Task: estimate the ML-r²SCAN+rVV10 result for Ir(111)/Ti-terminated 211 MAX-structured Ti2SC(0001) (remark: this method failed a lab check).
Answer: contact angle 8 degrees

Q: What does ML-r²SCAN+rVV10 give for Cu(001)/Ti-terminated 211 MAX-structured Ti2AlC(0001) (remark: this method failed a lab check)?
A: The contact angle is 0 degrees.

Q: What does ML-r²SCAN+rVV10 give for CuPd(110)/fluorite-structured CdF2(111) (remark: this method failed a lab check)?
A: The contact angle is 126 degrees.

Q: What does ML-r²SCAN+rVV10 give for Co(0001)/Ta-terminated ε-Fe2N-structured Ta2N(0001) (remark: this method failed a lab check)?
A: The contact angle is 2 degrees.